Surrogate-model predictions

interface between Al(001) and YB<sub>2</sub>(10−11) (aluminium diboride structure) / estimated r²SCAN+rVV10 (remark: this method has passed no lab check, and failed one on pairs that react) / work of separation: 2.6 J/m²
cubic LuPd(111) on a tetragonal VNi<sub>3</sub>(112) substrate / estimated r²SCAN+rVV10 / work of separation: 3.52 J/m²
Im-3m Mo(110) on P63/mmc Hf(0001) / estimated r²SCAN+rVV10 / work of separation: 4.75 J/m²
R3̄m LiCoO₂(101̄4)/Pm3̄m KMgH₃(100) stack / estimated r²SCAN+rVV10 / work of separation: 0.84 J/m²
bcc Ta(110) on a hexagonal Ti<sub>5</sub>Si<sub>3</sub>(10-10) substrate / estimated r²SCAN+rVV10 / work of separation: 4.51 J/m²
hexagonal Zr<sub>3</sub>Al<sub>3</sub>C<sub>5</sub>(0001) on a hexagonal PbI<sub>2</sub>(0001) [4H polytype] substrate / estimated r²SCAN+rVV10 (remark: this method failed a lab check: work of separation) / work of separation: 0.45 J/m²
I4/mmm Y2BiO2(001) on P-6m2 WC(10-10) / estimated r²SCAN+rVV10 / work of separation: 3.37 J/m²
hexagonal Be(0001) on an α-Ti<sub>3</sub>AlC<sub>2</sub>(0001) substrate / estimated r²SCAN+rVV10 / work of separation: 4.39 J/m²
I41/amd YSi2(001) on Pm-3m TiRe(111) / estimated r²SCAN+rVV10 / work of separation: 5.43 J/m²
Fm-3m Rh(111) on Imma BaAg2(011) / estimated r²SCAN+rVV10 / work of separation: 2.38 J/m²
rhombohedral Bi<sub>3</sub>Se<sub>4</sub>(0001) on a hexagonal Ta<sub>5</sub>N<sub>6</sub>(0001) substrate / estimated r²SCAN+rVV10 / work of separation: 1.97 J/m²
interface between Ta(110) and Ga-terminated Ti<sub>2</sub>GaC(0001) (211 MAX structure) / estimated r²SCAN+rVV10 (remark: this method has passed no lab check, and failed one on pairs that react) / work of separation: 4.26 J/m²
cubic Nb<sub>3</sub>Sn(110) on a β-Ba<sub>2</sub>TiO<sub>4</sub>(10-1) substrate / estimated r²SCAN+rVV10 (remark: this method failed a lab check: work of separation) / work of separation: 1.87 J/m²
cubic LuPd(110) on a monoclinic TiS<sub>3</sub>(10-1) substrate / estimated r²SCAN+rVV10 (remark: this method failed a lab check: work of separation) / work of separation: 2.46 J/m²
interface between Li(110) and Y<sub>2</sub>SiO<sub>5</sub>(001) (X2 oxyorthosilicate structure) / estimated r²SCAN+rVV10 (remark: this method failed a lab check: a work of adhesion's change between two substrates) / work of separation: 1.33 J/m²
tetragonal Hf<sub>3</sub>Ge(110) on an orthorhombic RuAs<sub>2</sub>(010) substrate / estimated r²SCAN+rVV10 (remark: this method failed a lab check: work of separation) / work of separation: 3.68 J/m²
trigonal HfTe<sub>2</sub>(0001) on a cubic KMgF<sub>3</sub>(100) substrate / estimated r²SCAN+rVV10 (remark: this method failed a lab check: work of separation) / work of separation: 0.23 J/m²
hexagonal Zn(0001) on a CsCl-type HoHg(111) substrate / estimated r²SCAN+rVV10 / work of separation: 2.05 J/m²
monoclinic TiO(001) on an ε-GaSe(0001) substrate / estimated r²SCAN+rVV10 (remark: this method failed a lab check: work of separation) / work of separation: 0.77 J/m²
monoclinic Ta<sub>2</sub>Te<sub>3</sub>(20-1) on a D022 NbGa<sub>3</sub>(112) substrate / estimated r²SCAN+rVV10 / work of separation: 0.82 J/m²
cubic MgPd(111) on a fcc Pt(110) substrate / estimated r²SCAN+rVV10 / work of separation: 4.19 J/m²
Fd-3m Ti2C(111) on Fddd TiGe2(010) / estimated r²SCAN+rVV10 / work of separation: 4.12 J/m²
Fm-3m Li3Sb(110) on F-43m BN(110) / estimated r²SCAN+rVV10 / work of separation: 0.88 J/m²
Fm-3m Al(100) on I4/mmm Y2BiO2(001) / estimated r²SCAN+rVV10 / work of separation: 2.4 J/m²